Machine-learning estimates, not calculations

Calculations on a defect pair of a substitutional carbon impurity at the gallium site and a substitutional beryllium impurity at the gallium site (C_Ga–Be_Ga) in gallium phosphide with surrogate HSE yield a pairing energy for p-type limit, E_F = E_v (> 0 is attractive) of 0.37 eV. With ML-estimated HSE, we obtain for Ni migration by the vacancy mechanism in Si (Fd-3m) (diamond-cubic, on Si's site, paired with a vacancy of Si, charge -2) a migration barrier of 1.54 eV. With estimated HSE, we obtain for interstitial Be next to interstitial Co in beta-Ga2O3 (C2/m) a pairing energy for (Be_i–Co_i)[4+] formed from Be_i[2+] + Co_i[2+] (> 0 is attractive) of -1.24 eV. Calculations on a defect pair of a substitutional tellurium impurity at the oxygen site and a substitutional phosphorus impurity at the oxygen site (Te_O–P_O) in theta-alumina with surrogate HSE (remark: shallow levels aren't counted) yield a trap level E_t − E_v (+/0) of 3.31 eV. Calculations on Be on Ga's site next to P on Sb's site in zinc-blende GaSb (F-43m) with ML-HSE yield a pairing energy for E_F = E_v + E_g/2 (> 0 is attractive) of -0.04 eV. Calculations on a defect pair of a substitutional scandium impurity at the gallium site and a substitutional copper impurity at the gallium site (Sc_Ga–Cu_Ga) in gallium nitride with ML-predicted HSE yield a pairing energy for (Cu_Ga–Sc_Ga)[2-] formed from Cu_Ga[2-] + Sc_Ga[0] (> 0 is attractive) of 0.08 eV. With ML-estimated r²SCAN, we obtain for vacancy-mediated barium diffusion on the silicon sublattice in fluorite-type nickel disilicide a migration barrier of 2.21 eV. With estimated HSE, we obtain for a defect pair of the oxygen self-interstitial and a substitutional lutetium impurity at the hafnium site (O_i–Lu_Hf) in monoclinic hafnium oxide a pairing energy for neutral pair from neutral constituents (> 0 is attractive) of 1.04 eV. With ML-predicted HSE, we obtain for Cd on Si's site next to interstitial F in α-quartz SiO2 (P3221) (remark: shallow levels aren't counted) a trap level E_t − E_v (+/0) of 0.7 eV. With ML-predicted HSE, we obtain for a defect pair of a missing indium atom and a substitutional sodium impurity at the indium site (v_In–Na_In) in bixbyite indium oxide (Ia-3) a pairing energy for neutral pair from neutral constituents (> 0 is attractive) of 1.99 eV. With ML-predicted HSE, we obtain for a defect pair of a substitutional zinc impurity at the hafnium site and a hafnium-on-silicon antisite (Zn_Hf–Hf_Si) in zircon-type hafnium silicate a pairing energy for n-type limit, E_F = E_c (> 0 is attractive) of -0.39 eV. With surrogate r²SCAN, we obtain for interstitial palladium (Pd_i) diffusion in gallium arsenide (2+ charge state) a migration barrier of 0.66 eV.